Estimated by a model fitted to DFT

{"compound": "P63mc Ru7B3(10-10) on P42/mnm MoO2(001)", "method": "ML-predicted r²SCAN+rVV10", "work of interfacial separation [J/m2]": 2.7}
{"compound": "HoMg (110) (Pm-3m)/HgCdTe2 (112) (P-4m2) [zincblende (110)] interface", "method": "ML-predicted r²SCAN+rVV10", "remark": "this method failed a lab check: work of separation", "work of interfacial separation [J/m2]": 1.9}
{"compound": "Pm-3m HoTl(111) on Immm Na2PtO2(011)", "method": "ML-predicted r²SCAN+rVV10", "remark": "this method failed a lab check: work of separation", "work of interfacial separation [J/m2]": 1.3}
{"compound": "YbHg (111) (Pm-3m)/As (0001) (R-3m) interface", "method": "ML-predicted r²SCAN+rVV10", "work of interfacial separation [J/m2]": 1.2}
{"compound": "Na (100) (Im-3m)/TaGe2 (0001) (P6_222) interface", "method": "ML-predicted r²SCAN+rVV10", "work of interfacial separation [J/m2]": 1.1}
{"compound": "P-3m1 Mg3Sb2(01-11) on P42/mnm TiO2(101)", "method": "ML-predicted r²SCAN+rVV10", "work of interfacial separation [J/m2]": 0.5}
{"compound": "K2PtS2 (011) (Immm)/LaN (100) (Fm-3m) interface", "method": "ML-predicted r²SCAN+rVV10", "work of interfacial separation [J/m2]": 0.5}
{"compound": "P21/m TiS3(001) on Pnma BaBr2(001)", "method": "ML-predicted r²SCAN+rVV10", "work of interfacial separation [J/m2]": 0.3}